At the ML-r2SCAN+rVV10 with HSE06 band edges level, a film of F-43m BeSe(111)A on Fm-3m CaS(100) shows a valence-band offset (BeSe minus CaS) of 1.0 eV.
At the ML-r2SCAN+U level, Sr4CoTaO8 in Cmmm shows an effective mass (holes) of 3 m_e.
According to ML-r²SCAN, the (11-23) surface of rhombohedral Sc4MgCaS8 in #160 has a valence band maximum below the vacuum level of 5.7 eV.
At the ML-r²SCAN level, an isolated Al solute atom in hexagonal Sc in #194 shows a solution enthalpy referenced to the pure solute element of -1.0 eV.